| Formula | Symmetry | Theory | Result |
|---|---|---|---|
| (111)-oriented Co3Ni2Ir2Pt10Rh3 surface | P1 | ML-DFT (PBEsol) | surface energy γ 2.31 J/m^2 |
| Re(0001) on C(110) (diamond structure) | - | ML-r2SCAN+rVV10 with HSE06 band edges | n-type SBH 4.21 eV |
| (111)-oriented intermetallic CaYNi4 surface | F-43m | an ML model of the study of adsorption in HSE06 (starting from r2SCAN's structures) | ΔE_ads(CH3) at the HSE06 level -0.01 eV |
| tetragonal Cs2HgO2(101)/TiO2(100) (P4_2/mnm), fit 2 | - | ML-r2SCAN+rVV10 with HSE06 band edges | VBO (film relative to the substrate) 2.35 eV |